Machine-learning estimates for materials that may not exist.

| formula | space group | theory | shear modulus μ [GPa] |
|---|---|---|---|
| AlY2 | P63/mmc | ML-DFT (r2SCAN) | 34.3 |
| Mo5NiRh6 | Immm | ML-DFT (PBEsol) | 144 |